Q: What does ML-r2SCAN meta-GGA give for the GaN(000-1)–Lu3Si5 interface?
A: The interface energy is 0.0 J/m².

Task: estimate the ML-r2SCAN meta-GGA result for MoY3C3 (Pm-3m, cubic).
Answer: formation energy -0.3 eV/atom

Q: What does ML-r2SCANh give for Ti2Ba3O7 (I4/mmm, tetragonal)?
A: The static dielectric constant is 86.

Task: estimate the ML-r2SCAN meta-GGA result for MgAg2GeSe4 (I-42m, tetragonal) (remark: without LO-TO splitting).
Answer: highest zone-center phonon frequency 294 cm-1